ML-r2SCAN meta-GGA predicts that the hafnium oxide–largely disordered BaNi interface (remark: a learned potential made the glass) has an unrelaxed work of separation of 2.6 J m⁻².
ML-r2SCAN meta-GGA predicts that the silica–AlGa interface (remark: a learned potential made the glass) has an unrelaxed work of separation of 0.6 J m⁻².
ML-r2SCAN meta-GGA predicts that the alumina–crystalline V3WN4 interface (remark: a learned potential made the glass) has an unrelaxed work of separation of 1.4 J m⁻².
ML-r2SCAN meta-GGA gives the hafnium oxide–Zr3Ta interface (remark: a learned potential made the glass) an unrelaxed work of separation of 3.7 J m⁻².
ML-r2SCAN meta-GGA predicts that the zirconia–crystalline platinum carbide interface (remark: a learned potential made the glass) has an unrelaxed work of separation of 1.9 J m⁻².
ML-r2SCAN meta-GGA gives the silica–HfSi3 interface (remark: a learned potential made the glass) an unrelaxed work of separation of 0.6 J m⁻².
ML-r2SCAN meta-GGA predicts that the silica–GaPb interface (remark: a learned potential made the glass) has an unrelaxed work of separation of 0.1 J m⁻².
ML-r2SCAN meta-GGA predicts that the zirconia–Cu3Rh interface (remark: a learned potential made the glass) has an unrelaxed work of separation of 1.4 J m⁻².